formula & symmetry & system & method & remark & result \\
\hline
FeO2 & P42/mnm & - & ML-r2SCAN meta-GGA & - & estimated band gap 0.08 eV \\
As2S3 & I213 & - & ML-r2SCAN+rVV10 & - & estimated band gap 2.45 eV \\
MgIr2Ga5 & P4/mmm & - & ML-r2SCAN meta-GGA & - & formation energy -0.37 eV/atom \\
amorphous Nb66Al34 & - & - & ML-r2SCAN meta-GGA & a learned potential made the glass & formation energy -0.10 eV/atom \\
In2RhS4 & Imma & (010) surface & ML-DFT-LDA & - & work function 5.03 eV \\
AgVP2Se6 & P2/c & - & ML-r2SCAN+rVV10 & - & estimated band gap 0.33 eV \\
Pd & Pm-3n & Y as a dilute alloying solute & ML-r2SCAN meta-GGA & - & heat of solution from its element -3.49 eV \\
EuBr2 & P41 & at 300 K & ML-r2SCAN+rVV10 & - & isotopically pure lattice thermal conductivity 0.68 W/(m K) \\
amorphous Ti93Zr7 oxynitride with 71% N & - & - & ML-r2SCAN with HSE06's shift & a learned potential made the glass; this method failed a lab check & estimated Tauc gap 2.77 eV \\
CsRbAl2Br8 & P4/mmm & - & ML-HSE06 hybrid DFT & - & estimated band gap 5.44 eV \\
Ca0.5Pb0.5SnO3/Ba0.5Pb0.5HfO3, pseudomorphic on K0.5Ag0.5NbO3(001) & - & - & an ML model of a dielectric-dependent hybrid+SOC & this method failed a lab check & hole barrier from the first layer into the second 0.18 eV \\
Fr2KBi2Cl9 & P-3m1 & - & ML-r2SCAN+rVV10 & - & hole mass 1.34 m_e \\
LaY2InO & P4/mmm & (001) face & ML-r2SCAN+rVV10 & - & surface energy 1.19 J/m2 \\
gold (001) deposited on lithium fluoride (110) & - & - & ML-r2SCAN+rVV10 with HSE06 band edges & - & electron barrier 6.49 eV \\
Bi2SeS2 & Pnma & - & ML-r2SCAN meta-GGA & - & electronic permittivity by r2SCAN 13.6 \\
SrCO3 & C2/c & O migration by the vacancy mechanism, path: the easiest & ML-r2SCAN on a learned potential's paths & - & migration barrier 0.64 eV \\